Predictions of a model fitted to DFT for materials that may not exist

## LiBiO2 (Iba2), O migration by the vacancy mechanism, charge: -2, path: the easiest
ML-r2SCAN on a learned potential's paths results
activation energy for migration: 0.6 eV

## V3TcB4 (Imm2), (010) surface
ML-DFT-r2SCAN results
vacuum work function: 4.1 eV

## MnSnO₃ (P6̄m2)
ML-r2SCAN+U results
effective mass of holes: 4 mₑ

## CoAl(110) in contact with Pt₂Si(112)
ML-r2SCAN+rVV10 results
remark: this method failed a lab check
work of separation (WoS): 3.5 J/m2

## SrPtGa₃ (I4mm)
ML-DFT-r2SCAN results
compression modulus: 79 GPa

## Cu₂RhO₄ (I4/mmm)
ML-DFT-r2SCAN results
G: 52 GPa

## rock-salt ThSe(100)/enargite Cu₃AsS₄(010) contact
ML-r2SCAN+rVV10 with HSE06 band edges results
remark: this method failed a lab check
φ_Bn: 0.4 eV

## Fr3VAs2O6F6 (Pc)
ML-DFT-r2SCAN results
static k value: 8

## Sc₄Mg₃Au (Immm)
ML-DFT-r2SCAN results
estimated energy band gap: 0.0 eV

## a-Ge–As–Sb–Te–Se (6 at.% Ge, 12 at.% As, 16 at.% Sb, 25 at.% Te and 41 at.% Se)
ML-r2SCAN+D3 results
remark: a learned potential made the glass
formation energy per atom (ΔE_f): -0.1 eV/atom

## AgGaTiTe₄ (I4̄), Ag antisite on the Ga site, optimal growth conditions for forming the defect
ML-r2SCAN with HSE06 band edges results
remark: further charges may be stable
defect formation energy E^f for a mid-gap Fermi level: 0.8 eV

## CeMgPa2O8 (I-4m2), O vacancy, in the growth that favours it most
ML-r2SCAN with HSE06 band edges results
remark: further charges may be stable
defect formation energy E^f for a mid-gap Fermi level: -1.3 eV